Throughout this document, values are a machine-learned model's estimates of what the named functional would produce, not calculations or measurements. Some random noise has been added.

With ML-predicted HSE06, the complex binding energy (energy cost of separating the pair) for neutral pair from neutral constituents for Mo on Si's site next to interstitial Ni in diamond cubic Si (Fd-3m) is 1.4 eV.
ML-predicted HSE06 puts the binding energy (neutral pair from neutral constituents, energy cost of separating the pair) for the As_Si–Fe_Si complex in diamond cubic Si (Fd-3m, No. 227) at about 2.06 eV.
In ML-predicted HSE06, the binding energy of the added interstitial associated with diamond cubic Si (Fd-3m) containing an interstitial Fe atom attached to a vacancy decorated with two Bi on adjacent substitutional sites (remark: all defects neutral) is about 2.2 eV.
Modelling a substitutional aluminum impurity next to a substitutional arsenic impurity in diamond-cubic germanium (Fd-3m, #227) with ML-predicted HSE06, one finds that the association energy (positive = bound) for neutral pair from neutral constituents is 1.66 eV.
Property: binding energy (positive if they attract) (between neutral defects); system: a substitutional Be dopant neighboring a substitutional Cu dopant in diamond-cubic Ge; ML-predicted HSE06 value: 0.4 eV.
ML-predicted HSE06 puts the total binding energy (neutral cluster relative to all its separate neutral parts, positive if bound) for a monovacancy with one Ge and one C substituted in its first shell in Si at 1.0 eV.
The short answer is that the ML-predicted HSE06 binding energy (positive if they attract) (between neutral defects) for the Au-Al pair (Au_Ge–Alᵢ) in zinc-blende SiGe (F4̄3m, an ordered alloy) is 1.99 eV.
ML-predicted HSE06 puts the Eb (energy cost of separating the pair) for neutral pair from neutral constituents for an Ag interstitial paired with a Fe interstitial in Ge at 1.0 eV.
For reference, the ML-predicted HSE06 cumulative binding energy for the dopant-decorated vacancy MgBiV in α-germanium (remark: all defects neutral) is about 3.71 eV.
ML-predicted HSE06 total binding energy (energy released on assembling the neutral cluster from isolated neutral defects) for the InN3V cluster in diamond cubic Si (Fd-3m): 8.68 eV.
In the case of elemental silicon containing the Pt interstitial attached to a vacancy whose nearest neighbours include four Te (remark: all defects neutral), the incremental interstitial binding energy from ML-predicted HSE06 is 0.7 eV.
Applied to Ti at an interstitial site trapped by a vacancy decorated with two Mg on adjacent substitutional sites in diamond-cubic germanium, ML-predicted HSE06 gives the interstitial detachment energy (cost of moving the added interstitial far from the cluster, all species neutral) as 2.0 eV.
ML-predicted HSE06 | Hf on Ge's site next to N on Si's site in zinc-blende SiGe (F-43m, an ordered alloy) | E_b (energy released on pairing) for neutral defects | 2.8 eV
For the stepwise interstitial binding energy for Au at an interstitial site attached to a vacancy whose nearest neighbours include four Sn in diamond-cubic Ge (Fd-3m) (remark: all defects neutral), the ML-predicted HSE06 value is 2.69 eV.
The ML-predicted HSE06 prediction for the pair binding energy (> 0 is attractive) for neutral defects of interstitial sodium adjacent to interstitial vanadium in zinc-blende Si0.5Ge0.5 (atomically ordered alloy) is about 1.0 eV.
Going by ML-predicted HSE06, the binding energy (positive if they attract) (between neutral defects) for Sr on a lattice site paired with Ti at an interstitial site in diamond-cubic Ge should be 2.3 eV.
ML-predicted HSE06 predicts the total binding energy (neutral cluster relative to all its separate neutral parts, positive if bound) for a vacant site bordered by two Al in substitutional positions in diamond cubic Si to be 2.7 eV.
[ML-predicted HSE06] The interstitial detachment energy (cost of moving the added interstitial far from the cluster, all species neutral) for a single Hf interstitial attached to a vacancy decorated with one S on adjacent substitutional sites in Ge is 3.3 eV.
